Output of a DFT surrogate for materials that may not exist (not simulated directly).

Compound	Space group	Functional	Distance to the next valence band [eV]
RuTeSe	P2_1/c	ML-DFT-r2SCAN	0.233